* CsHg2Br5 (space group P21/m): ML-r2SCAN and r2SCAN+rVV10 static permittivity 13.4
* Sr2Lu14Np2Mo7O49 (space group P2_1): ML-r2SCAN and HSE06 static permittivity 19.6
* Mg6Al2Zn2O11 (space group Pm-3m): ML-DFT-r2SCAN static permittivity 11.5
* BaYCuTe2S (space group Cmcm): ML-r2SCAN and r2SCAN+rVV10 static permittivity 15.2
* Sr2In2O5 (space group Pnma): ML-DFT-r2SCAN static permittivity 12.7
* Al2FeTiO6 (space group P1): ML-r2SCAN+U and HSE06 static permittivity 16.6
* SrTbZnRuO6 (space group Pc): ML-r2SCAN and HSE06 static permittivity 21.8
* BaNa2TiSe2O2 (space group P-1): ML-r2SCAN+U and HSE06 static permittivity 8.9
* Na2Ni3F8 (space group C2/m): ML-r2SCAN+U and HSE06 static permittivity 4.48
* β-hafnium nitride chloride: ML-r2SCAN and r2SCAN+rVV10 static permittivity 11.8
* CaLaO4 (space group I41md): ML-r2SCANh static permittivity 14.7
* CsGdCr2O8 (space group P-1): ML-r2SCAN and HSE06 static permittivity 8.4
* SiBi2Te4 (space group R-3m): ML-r2SCAN and r2SCAN+rVV10 static permittivity 176
* ZnCuSnF6 (space group P312): ML-r2SCAN+U and HSE06 static permittivity 20.8
* Na3Hf3Ti2AuO13 (space group P-1): ML-DFT-r2SCAN static permittivity 21.9
* Zn3WN4 (space group Pmn21): ML-DFT-r2SCAN static permittivity 12.1